Estimates for ideal, clean interfaces

Formula, Method, Remark, Work of interfacial separation [J/m2]
film of tetragonal Si₃Ge(112) [diamond structure (110)] on cubic SiGe(110), estimated r2SCAN+rVV10, -, 3.32
film of cubic NiAl(111) on rhombohedral NaHF₂(011̄2), estimated r2SCAN+rVV10, this method failed a lab check: work of separation, 0.77
film of monoclinic NbSb₂(201̄) on orthorhombic ZnSiN₂(010), estimated r2SCAN+rVV10, this method failed a lab check: work of separation, 0.97
film of orthorhombic Sr₂Nb₂O₇(010) on palmierite-type Ba₃V₂O₈(0001), estimated r2SCAN+rVV10, -, 0.65